Compound	Space group	Method	E_f [eV per atom]
PbTa2S7	P2_1/m, No. 11	ML-r2SCAN+rVV10	-0.83
Cs2Sc2USe6	C2/m	ML-HSE06	-1.79
Ca3Ga2Fe2	Immm, No. 71	ML-r2SCAN	-0.13
CrRe4Si2Ge	C2/m	ML-r2SCAN	-0.07